Formula	Symmetry	Functional	Result
CsYSiO4	P21/m	ML-r2SCAN+rVV10	hole density-of-states effective mass 7 m_e
orthorhombic Y2PdS	Cmcm	ML-r2SCAN	Drude plasma energy (maximum over directions) 4.3 eV
TiIrO4	Cmmm	ML-r2SCAN	ε2^inter(1 eV) 5.2
cubic NaInRh4O8	F-43m	ML-r2SCAN	maximum squared thickness-shear coupling factor 1 %